Values estimated by a neural network for known or invented materials (not calculations).

Ce2S6ScY (P21/c, #14) was studied in ML-DFT-r2SCAN, where its hole effective mass mp* equals 38 mₑ. Within ML-r²SCAN with HSE06 band edges, Nb on a diamond(110) substrate (remark: this method failed a lab check) is found to have an n-type Schottky barrier of 4.4 eV. glassy Si–Al–Ta–O (13.7 at.% Si, 10.4 at.% Al, 9.4 at.% Ta and 66.5 at.% O) was studied in an ML model of a learned potential, where its density ρ equals 3.8 g/cm3. Within ML-r²SCAN+rVV10, the TaC(100)/LaOF(001) interface (remark: this method failed a lab check) is found to have an ideal work of separation (W_sep) of 1.2 J/m2. Within ML-DFT-r2SCAN, the (0001) surface of Ca2PAl3 (P63/mmc) is found to have a surface energy γ of 0.9 J/m2. monolayer PbI2 on Ni(111) was studied in ML-r²SCAN+rVV10 with HSE06 band edges (remark: this method failed a lab check), where its n-type Schottky barrier equals -0.1 eV. AlHoMo (Imma, #74) was studied in ML-DFT-r2SCAN (remark: 4f levels left out), where its predicted band gap equals 0.0 eV. Within ML-DFT-r2SCAN, amorphous SiO2/HfO2 with an oxide layer of Ti (remark: a learned potential made the glass; this method failed a lab check; the HfO2 is largely crystalline) is found to have a threshold voltage shift of -0.09 V. Ni4O15Rh6Zn2 (P21/c, #14) was studied in ML-r²SCAN+U and HSE06, where its electronic part of the relative permittivity (εel) equals 6.0. Within ML-DFT-HSE06, Ga(H2PO2)3 (R-3) is found to have an electronic part of the relative permittivity (εel) of 2.5. Within ML-DFT-r2SCAN, ScIr2 on a Si(001) substrate, with As segregated at the interface is found to have an interfacial energy of -0.3 J/m2. Within ML-DFT-r2SCAN, HfNb3Zn8 (P3m1, #156) is found to have a bulk modulus K of 145 GPa.